Machine-learning estimates for materials that may not exist:

Crystal & Space group & System & Method & Result \\
\hline
AcTaN3 (actinium tantalum nitride) & #12 & (111) face & ML-r²SCAN & specific surface energy 1.0 J m⁻² \\
C14H10BrN3O3S & #2 & - & ML-HSE & predicted band gap 3.1 eV \\
CrNi9As2 (chromium nickel arsenide) & #12 & (20-1) face & ML-r²SCAN & ΔE_ads(H2O) at the r²SCAN level -0.7 eV \\
Immm LiC(101) on Fm-3m LaN(100) & - & - & ML-r2SCAN+rVV10 with HSE06 band edges & valence band discontinuity ΔE_v (positive if higher in the film) -2.9 eV \\